These calculated values have been blurred a little, so none is exact.

For a LaScO3/BaTi0.25Zr0.75O3 heterostructure, coherently strained to (001)-oriented BaZr0.75Ti0.25O3 (remark: this method failed a lab check: barrier for electrons), the electron barrier from the first layer into the second expected from approximate dielectric-dependent hybrid with spin–orbit coupling is -1.7 eV.
For the electron barrier from the first layer into the second of In0.4375Al0.5625As0.75Sb0.25/In0.375Al0.3125Ga0.3125As on AlP0.375Sb0.625(110), approximate HSE06 with spin–orbit coupling yields -0.4 eV.
Approximate HSE06 with spin–orbit coupling predicts the electron barrier from the first layer into the second for a Ge0.5Si0.5/Sn0.09375Si0.90625 heterostructure, coherently strained to (001)-oriented Ge to be about -0.2 eV.
Evaluating the electron barrier from the first layer into the second for a β-Ga0.75Al1.25O3/β-Ga1.25Al0.75O3 heterostructure, coherently strained to (010)-oriented β-Al0.75Ga1.25O3 with approximate dielectric-dependent hybrid with spin–orbit coupling gives about -0.2 eV.
The short answer is that the approximate HSE06 with spin–orbit coupling electron barrier from the first layer into the second for an InP0.6875As0.3125/InP0.5As0.5 heterostructure, coherently strained to (001)-oriented GaAs0.25Sb0.75 is 0.2 eV.
In the case of a MgTe/Zn0.125Cd0.875Se0.25Te0.75 heterostructure, coherently strained to (110)-oriented CdTe, the electron barrier from the first layer into the second from approximate HSE06 with spin–orbit coupling is about -1.12 eV.
We consider a BiSc0.5Al0.5O3/SrTi0.25Sn0.75O3 heterostructure, coherently strained to (001)-oriented SrSn0.75Ti0.25O3 (remark: this method failed a lab check: barrier for electrons), for which the approximate dielectric-dependent hybrid with spin–orbit coupling electron barrier from the first layer into the second is 0.72 eV.
In the case of a Ga0.375Al0.625N/Ga0.9375Al0.0625N heterostructure, coherently strained to (0001)-oriented AlN, the electron barrier from the first layer into the second from approximate HSE06 with spin–orbit coupling is -0.7 eV.
Checked the approximate HSE06 with spin–orbit coupling electron barrier from the first layer into the second for a MgTe0.375S0.625/In0.25Ga0.75As0.1875Sb0.8125 heterostructure, coherently strained to (110)-oriented InAs (remark: this method failed a lab check: barrier for electrons) and got about -0.74 eV.
